Crystal  Space group  System  Method  Total energy change on exchanging the positions of two nearby atoms [eV]
Mn2O6Pb  C2/m, monoclinic  Pb and Mn on each other's sites, charge: 0  ML-DFT (r2SCAN)  3.29
PrCoB  P222  Pr and Co on each other's sites, charge: 0  ML-DFT (r2SCAN)  4.26
La3Rh7Zn2  R-3m  Rh and Zn on each other's sites, charge: 0  ML-DFT (r2SCAN)  0.72
OH7CuN9  C2/c  O and N on each other's sites, charge: 0  ML-r2SCAN+rVV10  0.48
Ba12Ti  I4/mmm, tetragonal  Ba and Ti on each other's sites, charge: 0  ML-DFT (r2SCAN)  0.88
As4Mg3Mo  Pmn21, orthorhombic  Mg and Mo on each other's sites, charge: 0  ML-DFT (r2SCAN)  1.87
BaF6Nb  Fm-3m, cubic  Ba and Nb on each other's sites, charge: 0  ML-r2SCAN+U  4.11
CaHfGe2S6  R3  Ca and Ge on each other's sites, charge: 0  ML-DFT (r2SCAN)  2.09
Cr21Pd2Rh8Ru3Zn10  Pmmm, orthorhombic  Ru and Cr on each other's sites, charge: 0  ML-DFT (r2SCAN)  -0.20
LiTiZnSnF9  P-1  Li and Zn on each other's sites, charge: 0  ML-DFT (r2SCAN)  0.33
CaGa  P4/mmm, tetragonal  Ga and Ca on each other's sites, charge: 0  ML-DFT (r2SCAN)  2.32
Ba2Eu3Ga4Ni2Pt3  Pnma  Ga and Eu on each other's sites, charge: 0  ML-DFT (r2SCAN)  1.71
Sc4MgAl5  P4/mmm  Mg and Sc on each other's sites, charge: 0  ML-DFT (r2SCAN)  0.10
IrIn3  Pnma  In and Ir on each other's sites, charge: 0  ML-DFT (r2SCAN)  2.50
BaMg(CO3)2  R-3  C and Ba on each other's sites, charge: 0  ML-DFT (r2SCAN)  7.42
Pb2RbSn2  I4/mmm, tetragonal  Pb and Rb on each other's sites, charge: 0  ML-DFT (r2SCAN)  1.02